According to ML-r2SCAN+rVV10, amorphous Zn-Sr-In-O (cation ratio Zn:Sr:In = 40:31:29) (remark: a learned potential made the glass) has an average cation coordination of 4.99.

At the ML-DFT (r2SCAN) level, BaMg3Au intermetallic [P21/m, no. 11] shows a 12 component of the elastic stiffness tensor in Voigt notation of 25 GPa.